Ti4Ge (space group C2, monoclinic)
functional: ML-r²SCAN
formation energy from the elements: -0.35 eV/atom

YGa contact to H-terminated diamond(001)
functional: ML-r²SCAN
specific interfacial energy: 1.27 J m⁻²

Zn2Cd4Mo3I15 (space group I-42d, tetragonal)
functional: ML-r²SCAN
estimated E_gap: 1.70 eV

Cu2Te (space group P4_32_12, tetragonal), Mg atom occupying a Cu lattice site
functional: ML-DD-RSH-CAM
remark: further charges may be stable
(0/+1) donor level above the valence band: 1.21 eV